Estimated by a model fitted to DFT

compound, symmetry, case, functional, remark, result
baddeleyite (zirconia), -, Be–Sc complex (BeZr–ScZr), estimated HSE06, shallow levels aren't counted, transition level above valence band (-1/-3) 1.78 eV
alpha-Al2O3, R-3c, Mg on Al's site next to Sn on Al's site, ML-HSE06, shallow levels aren't counted, transition level above valence band (0/-2) 6.26 eV
c-indium oxide, -, Be–Ca complex (BeIn–CaIn), ML-predicted HSE06, shallow levels aren't counted, transition level above valence band (+2/+1) 0.17 eV
β-gallium oxide, -, Li–W complex (LiGa–WGa), ML-predicted HSE06, shallow levels aren't counted, transition level above valence band (0/-1) 3.25 eV
wurtzite aluminum nitride, P6₃mc, C–Se complex (CN–SeN), surrogate HSE06, shallow levels aren't counted, transition level above valence band (+3/+2) 0.09 eV
ceria (CeO₂), -, Ti–Na complex (Ti_Ce–Naᵢ), ML-estimated HSE06, shallow levels aren't counted, transition level above valence band (+2/+1) 0.66 eV
4H-SiC, P63mc, Ag on C's site next to Si on C's site, ML-predicted HSE06, shallow levels aren't counted, transition level above valence band (+3/+2) 0.28 eV
cubic Y2O3, Ia-3, Be on Y's site next to Sr on Y's site, surrogate HSE06, shallow levels aren't counted, transition level above valence band (-1/-2) 1.62 eV
ordered Hf₀.₅Zr₀.₅O₂, Pc, "N–O complex (Nᵢ–Oᵢ), compositionally ordered alloy", ML-predicted HSE06, shallow levels aren't counted, transition level above valence band (+3/+2) 1.45 eV
2H-tungsten diselenide, P6₃/mmc, C–Fe complex (Cᵢ–Feᵢ), ML-predicted HSE06, shallow levels aren't counted, transition level above valence band (+1/0) 0.99 eV
o-hafnium oxide, Pca2₁, vacancy–Cu complex (V_O–Cuᵢ), ML-predicted HSE06, shallow levels aren't counted, transition level above valence band (-3/-4) 6.05 eV
anatase titanium dioxide, -, Be–Sr complex (BeTi–SrTi), ML-HSE06, shallow levels aren't counted, transition level above valence band (0/-2) 1.35 eV
beta-Si3N4, P63/m, Be on Si's site next to interstitial H, surrogate HSE06, shallow levels aren't counted, transition level above valence band (-1/-3) 5.03 eV
C-type scandium oxide, -, Ti–Ni complex (Ti_Sc–Niᵢ), estimated HSE06, shallow levels aren't counted, transition level above valence band (+1/0) 3.94 eV
B4 zinc oxide, -, Ge–Si complex (GeZn–SiZn), estimated HSE06, shallow levels aren't counted, transition level above valence band (+4/+2) 1.49 eV
cubic diamond (carbon), -, O–Mn complex (O_C–Mnᵢ), ML-estimated HSE06, shallow levels aren't counted, transition level above valence band (0/-1) 3.78 eV
tetragonal germanium dioxide, -, Cu–Ga complex (CuGe–GaGe), surrogate HSE06, shallow levels aren't counted, transition level above valence band (-1/-2) 1.26 eV
tetragonal strontium titanate, I4/mcm, Ga–Zn complex (GaSr–ZnSr), ML-predicted HSE06, shallow levels aren't counted, transition level above valence band (+3/+2) 0.34 eV
A-type lanthanum oxide, -, Ga–Sc complex (GaLa–ScLa), ML-estimated HSE06, shallow levels aren't counted, transition level above valence band (+1/0) 0.63 eV
alpha-tin monoxide, -, F–Be complex (F_O–Beᵢ), ML-estimated HSE06, shallow levels aren't counted, transition level above valence band (+3/+1) 0.54 eV
diamond-cubic germanium, -, Ca–F complex (Ca_Ge–Fᵢ), estimated HSE06, shallow levels aren't counted, transition level above valence band (+1/-1) 0.18 eV
alpha-quartz silica, -, Hf–I complex (HfSi–IO), estimated HSE06, shallow levels aren't counted, transition level above valence band (0/-1) 7.13 eV
cuprite cuprous oxide, -, Al–O complex (Al_Cu–Oᵢ), estimated HSE06, shallow levels aren't counted, transition level above valence band (+1/0) 0.6 eV
zircon-type hafnium silicate, -, Nb–Na complex (Nb_Si–Naᵢ), ML-estimated HSE06, shallow levels aren't counted, transition level above valence band (0/-2) 6.27 eV